Machine-learning estimates (not calculations):

- CoNaK$_2$F$_6$ (#71): ML-r2SCAN+U zero point energy 42.7 meV/atom
- KCdCO$_3$F (#1): ML-r2SCAN+U zero point energy 79 meV/atom
- IrMnCsH$_6$ (#3): ML-r2SCAN zero point energy 146 meV/atom
- SeMgSi2 (I41/amd): ML-r2SCAN zero point energy 42.1 meV/atom